amorphous W50Cu50 was studied in ML-r2SCAN meta-GGA (remark: a learned potential made the glass), where its average CN equals 12.4. amorphous Ga4As8Ge3Se85 was studied in ML-r2SCAN+rVV10 (remark: a learned potential made the glass), where its average CN equals 2.2. Within ML-r2SCAN+rVV10, a-As17Ge47Se36 (remark: a learned potential made the glass) is found to have an average CN of 3.1. a-Ge9P13S9Ta69 was studied in ML-r2SCAN+rVV10 (remark: a learned potential made the glass), where its average CN equals 11.3. Within ML-r2SCAN+rVV10, a-Ge35Sb9Te56 (remark: a learned potential made the glass) is found to have an average CN of 2.8. a-Fe31O11Si58 (density 2.595 g/cm³) was studied in ML-r2SCAN+rVV10 (remark: a learned potential made the glass; the potential biases the coordination), where its average CN equals 5.1. Within ML-r2SCAN meta-GGA, Co14Fe78Hf8 amorphous alloy (remark: a learned potential made the glass) is found to have an average CN of 12.7. Within ML-r2SCAN meta-GGA, Al44Ca39Ge17 amorphous alloy (remark: a learned potential made the glass) is found to have an average CN of 10.9. a-Ge55Se40Te5 was studied in ML-r2SCAN+rVV10 (remark: a learned potential made the glass), where its average CN equals 3.1. a-Hf22Te78 was studied in ML-r2SCAN+rVV10 (remark: a learned potential made the glass), where its average CN equals 3.6. amorphous Ge52Se18Te30 was studied in ML-r2SCAN+rVV10 (remark: a learned potential made the glass), where its average CN equals 3.0. a-Ge54S18Te28 was studied in ML-r2SCAN+rVV10 (remark: a learned potential made the glass), where its average CN equals 3.1. a-Ga15Ge29S35Sb21 was studied in ML-r2SCAN+rVV10 (remark: a learned potential made the glass), where its average CN equals 3.2. Within ML-r2SCAN meta-GGA, a-B49Co51 (remark: a learned potential made the glass) is found to have an average CN of 10.9. Within ML-r2SCAN meta-GGA, B16Fe50Ni20Si14 amorphous alloy (remark: a learned potential made the glass) is found to have an average CN of 12.0. Within ML-r2SCAN+rVV10, a-B24H17O13Si46 (density 2.644 g/cm³) (remark: a learned potential made the glass; the potential biases the coordination) is found to have an average CN of 4.2.